Estimates, from a fitted model

Table. ML-estimated heat conductivity [W/(m K)].
Cl6 Se1 (#62): 1.2
Cd1 S3 Zr1: 1.7
Lu1 Na1 O8 W2: 2.8
Ga10 O11 P6 Se7 Tl2: 1.7
Sb2.53As0.47S2: 0.9
As5 Gd1: 2.0
Cd2 Sn2 Yb1: 19
Bi2 Br6 Cl3 Rb3: 0.27
Br2 Mg1 O6: 2.2
Sc1.02Yb0.98Si2O7: 4.9
K0.95Ni1.86Se1.95S0.05: 2.5
Sb2Se0.25O2.75: 1.4
Ca3W3C2O16: 2.5
Cd2Ru: 26
Ba1 C2 Ca7 O14 Ru1: 1.9
Tb5TlSe8 (I-43d): 0.9
In2 Se1 Si1: 4.4
Hg0.9Zn0.1S: 0.76
Al1 Li1 S2: 10
Br3 Cl6 Cs3 Ho2 (#164): 0.60
As2 Ge1 Mg1: 8
As2 C3 Ca1 O15 Sr3: 1.3
Ba1 Bi1 F1 S3 Sr1: 0.78
Eu5 Ge3 S12: 1.5
H4 O6 Pb1 S1 (#15): 0.9
HoSe3B: 1.6
O12 W3 Y2: 2.8
F2 N1 O4 P2 Tl1: 1.0
Mn1.13Sb0.94Cl0.06: 4.6
Ag2 Ge1 O3: 1.2
Ge1 Mn1 Te1: 5.4
Cu3 P7 Sn1: 3.3